A fitted model's guesses for known or invented materials (not first-principles results):

At the ML-r2SCAN meta-GGA level, PbGeV₂O₈ (space group C2/c, no. 15) shows a polaron mass for electrons of 11 m_0. At the ML-r2SCAN+rVV10 and r2SCAN level, MgSrBaSbP (space group Cmc2₁, no. 36) shows a polaron mass for electrons of 0.4 m_0. At the ML-r2SCAN meta-GGA level, Cu₂Y₂O₂TeSe (space group P4mm, no. 99) shows a polaron mass for electrons of 0.4 m_0. At the ML-r2SCAN meta-GGA level, ScReP4 (space group Pnma) shows a polaron mass for electrons of 0.7 m_0. According to ML-r2SCAN+rVV10 and r2SCAN, NK4Zn2(BO3)F2 (space group R3) has a polaron mass for electrons of 1.0 m_0. According to ML-r2SCAN+rVV10 and r2SCAN, Bi₂Ca₂Ba₂Se (space group I4/mmm, no. 139) has a polaron mass for electrons of 0.30 m_0. At the ML-r2SCAN meta-GGA level, Mg₄B₆O₁₂S (space group I4̄3m, no. 217) shows a polaron mass for electrons of 0.7 m_0. According to ML-r2SCAN+rVV10 and r2SCAN, Hg2Sn2SbP3 (space group C2) has a polaron mass for electrons of 0.04 m_0. At the ML-r2SCAN meta-GGA level, KPrS2 (space group R-3m) shows a polaron mass for electrons of 0.9 m_0. At the ML-r2SCAN meta-GGA level, SnAg₂Yb₂RaF₁₄ (space group P1, no. 1) shows a polaron mass for electrons of 12 m_0. At the ML-r2SCAN meta-GGA level, TbLiO₂ (space group P2₁/c, no. 14) shows a polaron mass for electrons of 0.8 m_0. At the ML-r2SCAN+rVV10 and r2SCAN level, Ga₄MgSb₄Te (space group R3m, no. 160) shows a polaron mass for electrons of 0.05 m_0. At the ML-r2SCAN meta-GGA level, Tm₄Y₂Sr₆O₁₅ (space group C2, no. 5) shows a polaron mass for electrons of 0.9 m_0. According to ML-r2SCAN meta-GGA, Ca₃TeO₆ (space group R3̄, no. 148) has a polaron mass for electrons of 0.8 m_0. At the ML-r2SCAN+rVV10 and r2SCAN level, AgLa₂SrSbS₆ (space group P1̄, no. 2) shows a polaron mass for electrons of 1.4 m_0. According to ML-r2SCAN meta-GGA, Na₂Y₂O₂TeSe (space group P4mm, no. 99) has a polaron mass for electrons of 1.0 m_0. At the ML-r2SCAN meta-GGA level, Zn₂NBr (space group Pnma, no. 62) shows a polaron mass for electrons of 0.34 m_0. According to ML-r2SCAN meta-GGA, Zn₆Mg₄Ge₁₅O₄₀ (space group P2₁, no. 4) has a polaron mass for electrons of 0.5 m_0. At the ML-r2SCAN meta-GGA level, HgPt(CN)4 (space group P42/mcm) shows a polaron mass for electrons of 2.9 m_0. At the ML-r2SCAN+rVV10 and r2SCAN level, Cd₉Ca₆Po₁₀S₅ (space group P3m1, no. 156) shows a polaron mass for electrons of 0.14 m_0. At the ML-r2SCAN meta-GGA level, Ni2V2O7 (space group C2/m) shows a polaron mass for electrons of 7 m_0. At the ML-r2SCAN meta-GGA level, Ca2SbF (space group Cmce) shows a polaron mass for electrons of 0.7 m_0. At the ML-r2SCAN+rVV10 and r2SCAN level, Ba₃Sb₂As (space group P6̄2m, no. 189) shows a polaron mass for electrons of 0.27 m_0. At the ML-r2SCAN meta-GGA level, KSH (space group P2₁/c, no. 14) shows a polaron mass for electrons of 0.8 m_0.